ML-r²SCAN+rVV10 predicts that amorphous Fe80Al20 oxide (remark: a learned potential made the glass) has a Young's modulus E of 112 GPa.